Estimates, from a fitted model

# ML-estimated melting point [K]; ML-estimated thermal conductivity [W m⁻¹ K⁻¹]; ML-estimated Debye temperature [K]
Li8HfO6 1602 4.38 650
C5Si11 (P1, No. 1) 1950 79 900
ordered K3Sb0.75P0.25 1018 0.89 180
Cu0.93Hg1.9Ca0.25In0.93O4 1205 2.07 230
NbCoIn 1424 6.9 330
AgSb(SnSe3)2 846 0.65 170
RhC 1669 28.1 460
Sn2Pt3Se2 1113 9.7 190
SiBeP2 1990 65 660
CoBiRh2 1323 24.2 240
WCl3 705 3.15 160
YScRu4 1932 14.5 280
SmHg 1466 13.1 170
Pt2Rh 2017 83 310
TaS 2243 25.2 360
Bi2In3SSe 717 0.68 140